A fitted model's guesses for known or invented materials.

* orthorhombic sodium orthotantalate (Pmn21, no. 31): ML-r2SCAN+U estimated band gap 4.49 eV